Surrogate-model predictions

We ran estimated r2SCAN+rVV10 on K(110) bonded to wurtzite-structured ZnO(11−20) (remark: this method failed a lab check: a work of adhesion's change between two substrates) and found that its work of separation is 0.77 J/m². When tetragonal TaP(001)/fcc Pd(111) is calculated with estimated r2SCAN+rVV10, the work of separation is 5.67 J/m². We ran estimated r2SCAN+rVV10 on R-3m B6P(10-11) on F-43m SiC(110) and found that its work of separation is 4.63 J/m². We ran estimated r2SCAN+rVV10 on cubic MgAl2O4(110)/perovskite LaRhO3(100) and found that its work of separation is 3.25 J/m². When hexagonal Tb(10-10)/rhombohedral MoB2(10-14) is calculated with estimated r2SCAN+rVV10, the work of separation is 3.7 J/m². We ran estimated r2SCAN+rVV10 on NiAl(110) bonded to Ga2O3(0001) (corundum type) (remark: this method failed a lab check: a work of adhesion's change between two substrates) and found that its work of separation is 1.44 J/m². We ran estimated r2SCAN+rVV10 on I4/mmm In(101) on Fm-3m Ac(110) and found that its work of separation is 1.9 J/m². When P-3m1 SrMg2Sb2(0001) on P63mc BeO(0001)B is calculated with estimated r2SCAN+rVV10, the work of separation is 1.11 J/m². We ran estimated r2SCAN+rVV10 on cubic SrZrO3(100)/cubic LiCl(100) and found that its work of separation is 0.69 J/m². We ran estimated r2SCAN+rVV10 on cubic HfPdSn(110)/cubic SrCl2(110) and found that its work of separation is 0.73 J/m². When oP10-CrB4(100)/tetragonal CdSiAs2(101) is calculated with estimated r2SCAN+rVV10 (remark: this method failed a lab check: work of separation), the work of separation is 2.41 J/m². We ran estimated r2SCAN+rVV10 on RuAl(110) bonded to delafossite-structured PtCoO2(01−12) (remark: this method has passed no lab check, and failed one on pairs that react) and found that its work of separation is 3 J/m². When cubic ZrB12(100)/cubic TbHg(100) is calculated with estimated r2SCAN+rVV10, the work of separation is 3.91 J/m². We ran estimated r2SCAN+rVV10 on tetragonal ZrS(001)/bcc Na(110) and found that its work of separation is 0.54 J/m². When Fe(110) bonded to rock salt-structured KBr(110) is calculated with estimated r2SCAN+rVV10 (remark: this method failed a lab check: a work of adhesion's change between two substrates), the work of separation is 0.5 J/m². When orthorhombic Ag3Sn(001)/wurtz-stannite Cu2HgSiS4(110) is calculated with estimated r2SCAN+rVV10 (remark: this method failed a lab check: work of separation), the work of separation is 0.74 J/m². When K(110) bonded to ilmenite-structured ZnTiO3(0001) is calculated with estimated r2SCAN+rVV10 (remark: this method failed a lab check: a work of adhesion's change between two substrates), the work of separation is 1.04 J/m². When hexagonal MoN(11-20)/hexagonal TaS2(0001) is calculated with estimated r2SCAN+rVV10, the work of separation is 1.79 J/m². When fcc Cu(100)/tetragonal YPO4(110) is calculated with estimated r2SCAN+rVV10 (remark: this method failed a lab check: work of separation), the work of separation is 0.75 J/m². We ran estimated r2SCAN+rVV10 on P63/mmc Ta3AlC2(0001) on P63/mmc Ti3AlC2(0001) and found that its work of separation is 5.4 J/m². When hexagonal WSe2(0001)/cubic GaSb(110) is calculated with estimated r2SCAN+rVV10, the work of separation is 0.23 J/m². When cubic LaRh2(100)/orthorhombic CaAg(010) is calculated with estimated r2SCAN+rVV10, the work of separation is 2.13 J/m². We ran estimated r2SCAN+rVV10 on cubic Ti2C(100)/orthorhombic ZrGe2(010) and found that its work of separation is 2.9 J/m². When Fm-3m Co2MnGe(111) on Pm-3m Ni3Ge(100) is calculated with estimated r2SCAN+rVV10, the work of separation is 4.85 J/m². We ran estimated r2SCAN+rVV10 on body-centered tetragonal In(110)/orthorhombic GeS(100) (remark: this method failed a lab check: work of separation) and found that its work of separation is 0.46 J/m². When Fm-3m Cu(100) on P212121 BaGeO3(001) is calculated with estimated r2SCAN+rVV10 (remark: this method failed a lab check: work of separation), the work of separation is 0.77 J/m². We ran estimated r2SCAN+rVV10 on MAX-phase Ti2GaN(0001)/cubic LuRh2(100) and found that its work of separation is 4.58 J/m². We ran estimated r2SCAN+rVV10 on Bi(0001) on Ti-ended CaTiO3(010) (orthorhombic perovskite structure) (remark: this method failed a lab check: a work of adhesion's change between two substrates) and found that its work of separation is 0.41 J/m². When I4/mcm W5Si3(110) on Pnma Co2Si(001) is calculated with estimated r2SCAN+rVV10, the work of separation is 4.51 J/m². We ran estimated r2SCAN+rVV10 on half-Heusler NbFeSb(110)/cubic BaSnO3(100) and found that its work of separation is 2.3 J/m². We ran estimated r2SCAN+rVV10 on hexagonal Sr(0001)/orthorhombic IrGe(011) and found that its work of separation is 2.47 J/m². We ran estimated r2SCAN+rVV10 on cubic ZrIr3(100)/cubic YN(100) (remark: this method failed a lab check: work of separation) and found that its work of separation is 2.46 J/m².